Compound	Symmetry	Method	Real part of the refractive index
O9P2Sr2Ti	Cc	ML-r2SCAN	1.9
NaNb2O8Ta	P-1	ML-HSE06	2.0
F5LiMg2	Cmcm	ML-r2SCAN	1.37
Ca2SnTe3	Immm	ML-HSE06	3.3
InO2Rb	R-3m	ML-r²SCAN, of the electrons alone, at long wavelengths	1.9
N3SbSn2Zn2	C2	ML-r²SCAN, of the electrons alone, at long wavelengths	3.5
CaCdGe2Nb2O11	R-3	ML-HSE06	2.1
HoKO12V4	C2/c	ML-HSE06	1.8